formula  symmetry  case  theory  remark  result
fcc Al  -  dilute-limit Hf incorporation  ML-r2SCAN  -  enthalpy of dissolution of the solute from its elemental form -1.09 eV
KPd2Se2Te  R-3m  -  ML-HSE06  -  estimated energy band gap 0.70 eV
AuRh  R-3m  (01-18)-oriented surface  ML-r2SCAN  -  E_vac − E_F 5.14 eV
ZnS (110) covered by Ta  -  -  ML-r2SCAN  -  areal energy density of the interface 0.14 J/m2
Bi3Sr4  I-43d  (100)-oriented surface  an ML model of the study of adsorption in HSE06+D4 (starting from r²SCAN's structures)  -  adsorption energy of oxygen from HSE06 with the D4 dispersion correction -0.07 eV
Ga0.1875In0.8125P/Al0.125In0.875As heterojunction, coherently strained to (001)-oriented InP0.75Sb0.25  -  -  ML-HSE06 + spin-orbit coupling  this method failed a lab check  valence-band offset (In0.8125Ga0.1875P minus In0.875Al0.125As) -0.16 eV
Al2La2Ru3  Cmcm  -  ML-r2SCAN  -  shear modulus μ 30.7 GPa
BiF3  P63/mmc  -  ML-r2SCAN  -  clamped-ion permittivity ε_∞ computed with the r2SCAN functional 3.58
Ba3Cu2F12  Pnnm  Cu on the Ba site (Cu(Ba)), at the defect's most favorable μ limit  ML-r²SCAN with HSE06 band edges  further charges may be stable  defect formation energy E^f for a mid-gap Fermi level 1.84 eV
CuDy3GeS7  P63  calculated at 300 K  ML-r2SCAN  -  phonon thermal conductivity of the isotopically pure crystal 1.88 W/(m K)
Rb3Ba2USe6  C2/m  -  ML-HSE06  -  optical permittivity ε_opt 4.47
BaIr4B4  P42/n  (510) surface  ML-r2SCAN  -  E_vac − E_F 3.98 eV
Zr (0001) coating on LiF (001)  -  -  ML-r²SCAN+rVV10  this method failed a lab check  ideal work of separation 0.45 J/m2
monolayer arsenene on Cd(10-10)  -  -  ML-r²SCAN+rVV10 with HSE06 band edges  this method failed a lab check  Schottky barrier height for electrons 0.61 eV
TiAl (101) on Ba3SnO (111)  -  -  ML-r²SCAN+rVV10  this method failed a lab check  ideal work of separation 1.77 J/m2
AlCu4ScTiZn  P4/mmm  -  ML-r2SCAN  -  bulk modulus B 128 GPa
Be3Hg2S4Se  I-4m2  (1110)-oriented surface, from the bulk band edges  ML-HSE06  -  ionisation energy 6.17 eV
GeNaO2  C2/c  -  ML-G0W0 with spin-orbit coupling  -  estimated energy band gap 5.34 eV
melt-quenched amorphous Sn0.39Si0.34Zn0.19Hf0.08O1.81  -  -  ML-r²SCAN+rVV10  a learned potential made the glass  energy of formation -2.30 eV atom⁻¹
MnN2Ta  Cmcm  (010)-oriented surface  ML-r2SCAN  -  E_vac − E_F 4.33 eV
PtTi on amorphous HfO2  -  -  ML-r2SCAN  a learned potential made the glass; this method failed a lab check  effective work function 3.77 eV
Si6Ni7B2Ir  Pm  -  ML-r2SCAN  -  estimated energy band gap 0.00 eV
amorphous Y44Si41Ti15 oxide  -  -  ML-r²SCAN+rVV10  a learned potential made the glass  energy of formation -3.44 eV atom⁻¹
a-Al0.41Cu0.32B0.27  -  -  ML-r2SCAN  a learned potential made the glass  mass density 4.79 g/cm³
MgBe3In8Si4As16  I-42m  interstitial H, in the growth that favours it most  ML-r²SCAN with HSE06 band edges  further charges may be stable  defect formation energy E^f for a mid-gap Fermi level 1.67 eV
Na2P3  Fmmm  -  ML-HSE06  -  optical permittivity ε_opt 5.94
Al2IrOs4Sc2W  P4/mbm  -  ML-r2SCAN  -  bulk modulus B 240 GPa
MgS/InP on GaAs(110)  -  -  ML-HSE06 + spin-orbit coupling  this method failed a lab check  conduction-band offset (InP minus MgS) -0.76 eV
Pm-3m FeRh(110) on Fm-3m NaBr(100)  -  -  ML-r²SCAN+rVV10  this method failed a lab check  ideal work of separation 0.54 J/m2
amorphous La84Mg11Sr5 oxynitride with 31% N  -  -  ML-r²SCAN+rVV10  a learned potential made the glass  energy of formation -2.76 eV atom⁻¹
C9H6F3NOSe  P21  -  ML-r²SCAN+rVV10  -  hole effective mass 6.8 m_e
AtBrMoN2Tc  I4/mmm  -  ML-r2SCAN  -  ΔE_f -0.30 eV atom⁻¹